# Approximate values from a learned model for materials that may not exist

ML-r²SCAN+rVV10 gives YMg<sub>2</sub>Cr<sub>3</sub>S<sub>8</sub> (R-3m, rhombohedral) an isotope-pure κ<sub>ph</sub> at T = 300 K, averaged over directions (BTE, r2SCAN) of 11.9 W/mK.

ML-r2SCAN gives Ba2ReF8 (C2/m) (at 300 K) an isotopically pure κ<sub>ph</sub> of 1.41 W/mK.

ML-r2SCAN gives AlTaO4 (C2/m) (at 300 K) an isotopically pure κ<sub>ph</sub> of 17.7 W/mK.

ML-r²SCAN+rVV10 predicts that C<sub>14</sub>H<sub>10</sub>O<sub>4</sub> (P2/c, monoclinic) (300 K) has an isotopically pure κ<sub>ph</sub> of 2.07 W/mK.